Surrogate-model predictions

estimated r2SCAN+rVV10 gives La2O2Se(0001) (P-3m1) covered by BaTe(100) (Fm-3m) a work of separation W_sep of 0.51 J/m².

estimated r2SCAN+rVV10 gives NiAl(110) bonded to NbSi2(11−21) (remark: this method has passed no lab check, and failed one on pairs that react) a work of separation W_sep of 3.09 J/m².